ML-r²SCAN+rVV10 predicts that Mg₂SnAs (space group Cmcm) has a bulk modulus −V(∂P/∂V) of 49 GPa.
ML-r²SCAN+rVV10 predicts that Ba₃NdSb₄P₃Pt₆ (space group P1̄) has a bulk modulus −V(∂P/∂V) of 90 GPa.
ML-r2SCAN predicts that Ba₂Pt₃ZnCu₄ (space group P4̄m2) has a bulk modulus −V(∂P/∂V) of 84 GPa.
ML-r2SCAN gives Sr7Ag16Ru8O (space group P2) a bulk modulus −V(∂P/∂V) of 76 GPa.
ML-r²SCAN+rVV10 predicts that Ba₉InGeTe₈ (space group P4̄m2) has a bulk modulus −V(∂P/∂V) of 31 GPa.
ML-r2SCAN predicts that La4Zn2Cu3Te4Pt3 (space group P-42m) has a bulk modulus −V(∂P/∂V) of 80 GPa.
ML-r2SCAN predicts that Y2Rh4SnSb3 (space group P-4m2) has a bulk modulus −V(∂P/∂V) of 130 GPa.
ML-r2SCAN predicts that TlScInO₂ (space group R3̄m) has a bulk modulus −V(∂P/∂V) of 75 GPa.
ML-r2SCAN gives C₅Ge₃Pt (space group Amm2) a bulk modulus −V(∂P/∂V) of 158 GPa.
ML-r2SCAN predicts that IrRu2Sn4 (space group C2/m) has a bulk modulus −V(∂P/∂V) of 119 GPa.
ML-r2SCAN predicts that Pr₂Co₂SiRu (space group Immm) has a bulk modulus −V(∂P/∂V) of 87 GPa.
ML-r²SCAN+rVV10 gives Ta₂MoTe₂Se₄ (space group R3m) a bulk modulus −V(∂P/∂V) of 35 GPa.
ML-r²SCAN+rVV10 predicts that C20H30MnN16O4S2 (space group P-1) has a bulk modulus −V(∂P/∂V) of 13 GPa.
ML-r²SCAN+rVV10 gives Pd(SO3)2 (space group P21/c) a bulk modulus −V(∂P/∂V) of 27 GPa.
ML-r2SCAN gives RaV3Mo3C3S6 (space group C2/m) a bulk modulus −V(∂P/∂V) of 80 GPa.
ML-r2SCAN predicts that CrCu₅Bi₃Mo₉ (space group Cmmm) has a bulk modulus −V(∂P/∂V) of 103 GPa.
ML-r2SCAN gives Ti₈Au₃Ag (space group P4/mmm) a bulk modulus −V(∂P/∂V) of 139 GPa.
ML-r2SCAN gives Li₃Rh₇As₂ (space group P6/mmm) a bulk modulus −V(∂P/∂V) of 155 GPa.
ML-r²SCAN+rVV10 gives Mg5Te4S (space group I213) a bulk modulus −V(∂P/∂V) of 39 GPa.
ML-r2SCAN predicts that Ca₃MgGa₈ (space group R3m) has a bulk modulus −V(∂P/∂V) of 56 GPa.
ML-r2SCAN predicts that TaPdGaAl (space group R32) has a bulk modulus −V(∂P/∂V) of 168 GPa.
ML-r2SCAN predicts that Rb₂Cr₂O₇ (space group C2/c) has a bulk modulus −V(∂P/∂V) of 19 GPa.
ML-r²SCAN+rVV10 predicts that GeSe (space group C2/m) has a bulk modulus −V(∂P/∂V) of 21 GPa.
ML-r2SCAN gives TlLuBeF₆ (space group P2₁/m) a bulk modulus −V(∂P/∂V) of 58 GPa.